ML-r2SCAN gives BaAu2Rh6 [P4/mmm] a resistivity times mean free path of 12 ×10⁻¹⁶ Ω m². ML-r2SCAN predicts that Ho$_{15}$Sc$_{4}$Se$_{21}$S$_{2}$ [No. 71] has a resistivity times mean free path of 27 ×10⁻¹⁶ Ω m². ML-r2SCAN gives Ti$_{2}$Co$_{5}$Sb$_{2}$P$_{3}$ [No. 149] a resistivity times mean free path of 32 ×10⁻¹⁶ Ω m². ML-r2SCAN predicts that Ag$_{4}$Au$_{3}$Si [No. 71] has a resistivity times mean free path of 13 ×10⁻¹⁶ Ω m². ML-r2SCAN gives Y$_{2}$Rh$_{4}$Ga$_{3}$ [No. 64] a resistivity times mean free path of 25 ×10⁻¹⁶ Ω m². ML-r2SCAN predicts that V3IrRh12 [P4/mmm] has a resistivity times mean free path of 9 ×10⁻¹⁶ Ω m². ML-r2SCAN gives PrPtIn5 [P4/mmm] a resistivity times mean free path of 15 ×10⁻¹⁶ Ω m². ML-r2SCAN gives Y$_{5}$Ir$_{2}$Rh$_{5}$ [No. 12] a resistivity times mean free path of 24 ×10⁻¹⁶ Ω m².